ML estimates for materials that may not exist (not simulated directly):

ML-HSE06 on a learned potential's paths predicts that Ac migration by the vacancy mechanism in Ac3YO6 (Ia-3) (charge: 3, path: the easiest) has a migration energy of 1.8 eV.